Surrogate-model predictions

When Ag on Si's site next to interstitial Mn in diamond cubic Si (Fd-3m) is calculated with ML-HSE06 (remark: shallow levels aren't counted), the transition level below conduction band (0/-1) is 0.17 eV.
When the Fe-on-Al substitution as a nearest neighbour of Sn at a site normally held by Al in 2H-AlN is calculated with surrogate HSE06 (remark: shallow levels aren't counted), the ε(+1/0) measured down from the conduction band edge is 2.85 eV.